In place of calculations or measurements, all entries below give a machine-learned model's estimate of what the named method would yield. Some random noise has been added.

If surrogate HSE06 is used for an interstitial Zr atom attached to a vacancy decorated with three C on adjacent substitutional sites in diamond-cubic Ge (Fd3̄m, #227), the resulting trap binding energy (last interstitial only, all species neutral, positive if trapped) is 5.82 eV.
With exchange and correlation described by surrogate r2SCAN+rVV10, the relaxed work of separation (impurity left on the energetically preferred surface) for the Co(0001)-on-Li₃PO₄(110) interface carrying 7.8 atoms/nm² of F (remark: this method failed a lab check: a work of adhesion's change between two substrates) is about 0.7 J/m².
Property: binding energy (positive if they attract) (between neutral defects); system: the ($\mathrm{Ca_{Si}}$ + $\mathrm{Ta_{Si}}$) complex in zinc-blende SiGe (ordered alloy phase); surrogate HSE06 value: about 1.8 eV.
Going by surrogate r²SCAN, the relaxed separation energy per unit area for RuAl(110) bonded to CaF₂(110) with H at a dose of 1.2e15 cm^-2 in between (remark: not checked against measurements) should be about 0.4 J/m².
For Au on Ge's site next to interstitial H in rutile GeO2 (P42/mnm), the binding energy (positive if they attract) (between neutral defects) at the surrogate HSE06 level of theory is 2.2 eV.
Density functional theory with surrogate r²SCAN puts the relaxed separation work (lower of the values for leaving the impurity on the film or on the substrate) for Ag(001) bonded to CdF₂(111) with a sheet density of 7.0e14 C atoms per cm² in between (remark: not checked against measurements) at 0.4 J/m².
Applied to a vanadium interstitial next to a zinc dopant on a hafnium site in zircon-type HfSiO₄, surrogate HSE06 gives the binding energy (positive if they attract) (between neutral defects) as 7.4 eV.
If surrogate r²SCAN is used for an interface between Be and Ge(110) containing Se on the Ge sublattice (remark: an idealized interface), the resulting best-site segregation energy (interface minus semiconductor interior) is -1.5 eV.
Surrogate HSE06 puts the neutral-interstitial binding energy for the defect in diamond-cubic Ge (Fd-3m) made by adding the Cu interstitial to a cluster of three Sb substituted next to a vacancy at about 2.7 eV.
Estimated E_bind (positive means attraction) for neutral pair from neutral constituents for the ruthenium–cobalt complex (Ruᵢ–Co_Ti) in anatase titanium(IV) oxide (I4₁/amd) (surrogate HSE06): 3.9 eV.
Turning to the interface between Nb(110) and NbO(110) containing 5.0 atoms of O per square nanometre (remark: this method has passed no lab check, and failed one on pairs that react), the surrogate r2SCAN+rVV10 work of separation amounts to 3.1 J/m².
The table lists the surrogate r²SCAN interfacial segregation energy (energy at the preferred interface site, taking the semiconductor interior as zero) for an interstitial Al atom at the plane of contact between amorphous In₀.₈Nb₀.₂O₁.₇ and Si(100) (remark: an idealized interface; a learned potential made the glass) as -3.57 eV.
When the copper–arsenic complex (Cuᵢ–As_Se) in zinc selenide ZnSe is treated with surrogate HSE06, the pairing energy for neutral defects (isolated defects minus complex) is 2.70 eV.
